Task: estimate the ML-HSE06 hybrid DFT result for a-Ga<sub>14</sub>S<sub>86</sub> (remark: a learned potential made the glass).
Answer: estimated electronic band gap ignoring tail states 2.46 eV